Surrogate-model predictions

When silica(001) (I-42d)/sodium selenide (110) (Fm-3m) is calculated with ML-predicted r2SCAN+rVV10, the interface separation energy is 1.3 J m⁻².

When lanthanum indate (110) (Pnma)/zinc hexafluorostannate (01-12) (R-3) is calculated with ML-predicted r2SCAN+rVV10, the interface separation energy is 1.5 J m⁻².

We ran ML-predicted r2SCAN+rVV10 on TbZn(111) (Pm-3m)/Cu2SnTe3(010) (Imm2) and found that its interface separation energy is 2.5 J m⁻².

When Fm-3m Co2MnSi(111) on Cmcm TiSi2(010) is calculated with ML-predicted r2SCAN+rVV10, the interface separation energy is 4.5 J m⁻².

When titanium(0001) (P6_3/mmc)/lanthanum oxide (0001) (P-3m1) is calculated with ML-predicted r2SCAN+rVV10 (remark: this method failed a lab check: work of separation), the interface separation energy is 2.2 J m⁻².

When the strontium(111)–Pt-terminated PtCoO2(0001) interface is calculated with ML-predicted r2SCAN+rVV10 (remark: this method has passed no lab check, and failed one on pairs that react), the work of interfacial separation per unit area is 3.7 J m⁻².

We ran ML-predicted r2SCAN+rVV10 on alumina(01-12) (R-3c)/indium niobate (010) (P2/c) and found that its interface separation energy is 2.3 J m⁻².

We ran ML-predicted r2SCAN+rVV10 on MgAl2Se4(0001) (R-3m)/indium monoselenide (0001) (R3m) and found that its interface separation energy is 0.3 J m⁻².

We ran ML-predicted r2SCAN+rVV10 on Ir2Si(100) (Pnma)/vanadium monoboride (001) (Cmcm) and found that its interface separation energy is 5.2 J m⁻².

When hafnium oxide (010) (Pbca)/sodium azide (01-12) (R-3m) is calculated with ML-predicted r2SCAN+rVV10, the interface separation energy is 1 J m⁻².

We ran ML-predicted r2SCAN+rVV10 on Cmcm ZrSi2(021) on Fm-3m MgS(100) (remark: this method failed a lab check: work of separation) and found that its interface separation energy is 0.4 J m⁻².

When dicalcium germanide (001) (Pnma)/AgScSe2(10-12) (P-3m1) is calculated with ML-predicted r2SCAN+rVV10, the interface separation energy is 1.2 J m⁻².